ML-r2SCAN with hybrid band edges gives a-Al0.8Dy0.2O1.5 on top of GaAs (remark: a learned potential made the glass; this method failed a lab check; 4f levels left out) a conduction band lineup (Al0.8Dy0.2O1.5 measured from GaAs) of 2.22 eV.
ML-r2SCAN with hybrid band edges gives a-Sm2O3 on top of InGaAs2 (remark: a learned potential made the glass; this method failed a lab check; 4f levels left out) a conduction band lineup (Sm2O3 measured from InGaAs2) of 2.33 eV.
ML-r2SCAN with hybrid band edges predicts that amorphous Hf0.6Ga0.4O1.8 on Ge (remark: a learned potential made the glass; this method failed a lab check) has a conduction band lineup (Hf0.6Ga0.4O1.8 measured from Ge) of 2.08 eV.
ML-r2SCAN with hybrid band edges gives a-Y0.7Zr0.3O1.41N0.16 on top of 4H-SiC (remark: a learned potential made the glass; this method failed a lab check) a conduction band lineup (Y0.7Zr0.3O1.41N0.16 measured from 4H-SiC) of 0.07 eV.